Estimates, from a fitted model

Columns: ML-estimated Young modulus [GPa]; ML-estimated enthalpy of formation [eV/at.]
Ti4HfC4Yb, 284 -0.88
YSr4In12, 61 -0.46
V0.88Ta0.12C, 467 -0.57
Cu5Ge, 134 -0.03
LaFe2, 67 0.00
Ho2SrAl2O7, 268 -3.66
Tm2MgSn2, 102 -0.67
Cu2Ga0.02Ge0.98Se3, 58 -0.30
Ti0.66W0.34C, 523 -0.74
V0.02Cu0.98, 131 0.03
CdNiO2, 154 -1.27
Ti2Al9V8N, 239 -0.47
O10Sb5V3, 77 -1.83
Dy2Zr2O7, 232 -3.83
CrCoAs, 177 -0.28
Rh0.92Co0.08, 360 0.02
Ti0.95Pd0.05Al0.98, 161 -0.41
Ti0.48V0.52C (Fm-3m), 484 -0.77
BaZrSe3, 67 -1.89
LaNi2SbN, 153 -0.73
SnS0.08Se1.92, 46.3 -0.43
Ti0.5W0.5C, 519 -0.61
Ga5Ni4Pt (Pm-3m, cubic), 124 -0.50
Nb0.832B1.6C0.4, 469 -0.63
NaFe, 30.0 0.28
Y3H8, 130 -0.65
Tb2Hf2Te7, 59 -1.24
Mn2S7, 68 -0.53
GdO0.06B5.94, 222 -0.49
PdB (Pnma, orthorhombic), 197 -0.20
P2MoSe8, 27.4 -0.20
Ag0.75Zn0.25, 75 -0.04